Task: estimate the ML-r²SCAN with HSE06 band edges result for Tb on Li's site in Li3AlS3 in Pnma (in the growth that favours it most) (remark: further charges may be stable).
Answer: formation energy (EF = Eg/2) 1.26 eV